Machine-learning estimates, not calculations

baddeleyite-type HfO2, Nb_{Hf}–Ta_{Hf} pair; estimated hybrid DFT (HSE06); binding energy (positive if they attract) (Nb_Hf(+1) + Ta_Hf(+1) → Nb_Hf–Ta_Hf(+2)) -0.15 eV
zinc blende ZnS, Hf_{Zn}–O_{S} pair; estimated hybrid DFT (HSE06); binding energy (positive if they attract) (between neutral defects) 0.55 eV
TiSi2 (space group Fddd), Ag migration by the vacancy mechanism, C54, on Si's site, paired with a vacancy of Si; ML-predicted DFT (r2SCAN); migration barrier 1.38 eV
rhombohedral LaAlO3, B_{La}–Cu_{La} pair; ML-hybrid DFT (HSE06); binding energy (positive if they attract) (B_La(-2) + Cu_La(-2) → B_La–Cu_La(-4)) 0.17 eV
4H-SiC (space group P63mc), Ag on C's site next to In on C's site; estimated hybrid DFT (HSE06); binding energy (positive if they attract) (Ag_C(-1) + In_C(0) → Ag_C–In_C(-1)) 1.34 eV
diamond cubic Si, Mn_{i}–O_{i} pair; estimated hybrid DFT (HSE06) (remark: shallow levels aren't counted); transition level above valence band (+2/+1) 0.2 eV
wurtzite GaN, Ti_{Ga}–Cu_{i} pair; ML-estimated hybrid DFT (HSE06) (remark: shallow levels aren't counted); transition level above valence band (+2/+1) 2.2 eV
zinc blende Si0.5Ge0.5, Ga_{Si}–Ni_{i} pair, ordered alloy; surrogate hybrid DFT (HSE06) (remark: shallow levels aren't counted); transition level above valence band (+1/0) 0.06 eV
wurtzite AlN (space group P63mc), As on N's site next to Nb on Al's site; surrogate hybrid DFT (HSE06); binding energy (positive if they attract) (As_N(+2) + Nb_Al(+2) → As_N–Nb_Al(+4)) -1.08 eV
anatase TiO2, Fe_{Ti}–Mg_{Ti} pair; ML-predicted hybrid DFT (HSE06); binding energy (positive if they attract) (Fe_Ti(0) + Mg_Ti(-2) → Fe_Ti–Mg_Ti(-2)) 0.1 eV
cubic Sc2O3 (space group Ia-3), Hf on Sc's site next to La on Sc's site; ML-estimated hybrid DFT (HSE06); binding energy (positive if they attract) (Hf_Sc(+1) + La_Sc(0) → Hf_Sc–La_Sc(+1)) 0.08 eV
diamond (C), Pd_{C}–N_{i} pair; ML-predicted hybrid DFT (HSE06) (remark: shallow levels aren't counted); transition level above valence band (-1/-2) 4.87 eV
CuAu-type In0.5Ga0.5As, substitutional C on the As site adjacent to vanadium at an interstitial site, ordered alloy; estimated hybrid DFT (HSE06) (remark: shallow levels aren't counted); transition level below conduction band (+2/+1) 0.3 eV
Co1 Si2 (space group Fm-3m, No. 225), vacancy-mediated Re diffusion on the Si sublattice, fluorite-type; ML-estimated DFT (r2SCAN); migration barrier 2.24 eV
wurtzite ZnO (space group P63mc, No. 186), Mn_{Zn}–Sc_{Zn} pair; ML-estimated hybrid DFT (HSE06); binding energy (positive if they attract) (between neutral defects) 0.11 eV
bixbyite In2O3 (space group Ia-3, No. 206), Ca_{In}–Zr_{In} pair; surrogate hybrid DFT (HSE06); binding energy (positive if they attract) (Ca_In(0) + Zr_In(+1) → Ca_In–Zr_In(+1)) 0.25 eV
ceria (CeO2), Ce_{i}–Li_{i} pair; ML-predicted hybrid DFT (HSE06) (remark: shallow levels aren't counted); transition level above valence band (+4/+3) 2.95 eV
ZrSiO4 (space group I41/amd), Sr on Si's site next to interstitial Si; ML-hybrid DFT (HSE06) (remark: shallow levels aren't counted); transition level above valence band (+2/0) 4.41 eV
GaSb (space group F-43m), Zr migration by the vacancy mechanism, zinc-blende, on Ga's site, paired with a vacancy of Ga, charge 0; surrogate DFT (r2SCAN); migration barrier 1.79 eV
rutile SnO2 (space group P42/mnm), Sb on Sn's site next to Si on Sn's site; estimated hybrid DFT (HSE06); binding energy (positive if they attract) (Sb_Sn(+1) + Si_Sn(+1) → Sb_Sn–Si_Sn(+2)) -0.21 eV
wurtzite BeO, Ga_{O}–I_{O} pair; ML-hybrid DFT (HSE06); binding energy (positive if they attract) (Fermi level at the valence band's top) -2.54 eV
beta-Ga2O3, Cd_{Ga}–Si_{Ga} pair; ML-estimated hybrid DFT (HSE06) (remark: shallow levels aren't counted); transition level above valence band (+1/0) 0.64 eV
ZrO2 (space group P21/c), Mn migration by the interstitial mechanism, monoclinic, charge 0; ML-predicted hybrid DFT (HSE06); migration barrier 2.34 eV
hexagonal La2O3, Sn_{La}–V_{O} pair; surrogate hybrid DFT (HSE06) (remark: shallow levels aren't counted); transition level below conduction band (+3/+1) 2.03 eV